Estimates, from a fitted model

For KLi6BiS6, the room-temperature ML-estimated average atomic volume is 19.6 Å³.
For Ge0.92Si0.08O2, the room-temperature ML-estimated static dielectric constant is 8.4.
For R3m CuCSNi0.04N0.96I0.04, the room-temperature ML-estimated energy gap is 3.50 eV.
For NaBa4GaSe6, the room-temperature ML-estimated energy gap is 2.20 eV.
For CaYPt0.9Ni0.1, the room-temperature ML-estimated Debye characteristic temperature is 227 kelvins.
For Sm4MgC (F-43m), the room-temperature ML-estimated cell parameter a is 12.62 Angstrom.
For Ag2HgSiS4, the room-temperature ML-estimated energy gap is 2.62 eV.